## Tl2PdF6 (space group Fm-3m), (111) surface, from the bulk band edges
ML-HSE06 results
ionization energy: 8.46 eV

## Pt$_{3}$Sn(111) coating on BeAl$_{2}$O$_{4}$(101)
ML-r²SCAN+rVV10 with HSE06 band edges results
φ$_{Bn}$: 5.13 eV

## Li(110) coating on Zr-terminated Zr$_{2}$SnC(0001)
ML-r²SCAN+rVV10 results
remark: this method failed a lab check
W$_{sep}$: 2.09 J/m^2

## monoclinic InCd2Cs2BTe6 (space group C2)
ML-r²SCAN results
isotopically pure average lattice thermal conductivity at 300 K (r2SCAN, BTE): 0.270 W/mK

## tetragonal ThCo$_{2}$Si$_{2}$ (space group P4/nmm), (112) slab
an ML model of the study of adsorption in HSE06+D4 (starting from r²SCAN's structures) results
ΔE$_{ads}$ of Cl (HSE06-D4): -2.25 eV

## rhombohedral Pu$_{4}$HfO$_{10}$ (space group R$\bar{3}$m)
ML-r²SCAN results
formation energy per atom: -3.63 eV atom⁻¹

## Mg2CuIn (space group P4/mmm), (111) surface
ML-r²SCAN results
surface energy: 0.69 J/m^2

## monoclinic ScTaO$_{4}$ (space group P2/c), Ni in an interstitial position, in the growth limit that most favours this defect
ML-r²SCAN with HSE06 band edges results
remark: further charges may be stable
energy of defect formation with the Fermi level at the gap centre: 0.97 eV